Machine-learning estimates for possibly hypothetical materials:

monoclinic ZnCu₂GeO₂Se₂ (C2, No. 5) | ML-r2SCAN+rVV10 | volume per atom 16.2 Å³/atom